Surrogate-model predictions

Crystal; Symmetry; Case; Functional; Migration barrier [eV]
SiC (silicon carbide); P63mc; vacancy-mediated Ca diffusion on the Si sublattice, 4H, neutral charge state; ML-estimated r2SCAN; 4.44
CdTe (cadmium telluride); -; W interstitial migration, 2+ charge state; estimated r2SCAN; 1.05
BAs (boron arsenide); F-43m; I interstitial migration, zinc-blende, 1+ charge state; surrogate r2SCAN; 1.93
HfO2; Pca21; Si migration by the interstitial mechanism, polar orthorhombic, charge +2; estimated r2SCAN; 1.78
ZrO2 (zirconium dioxide); P21/c; Ge interstitial migration, monoclinic, 2+ charge state; ML-estimated r2SCAN; 2.87
GaP (gallium(III) phosphide); -; N interstitial migration, neutral charge state; ML-estimated r2SCAN; 1.31
CaF2 (calcium fluoride); Fm-3m; Zr interstitial migration, fluorite-type, 4+ charge state; estimated r2SCAN; 2.99
GeO2 (germania); P42/mnm; Ca interstitial migration, rutile, 2+ charge state; ML-estimated HSE06; 0.43